Machine-learning estimates for known or invented materials (not calculations)

## Ag2InAsS4 [I-4]
ML-r2SCAN results
energy separation between the two highest valence bands: 0.690 eV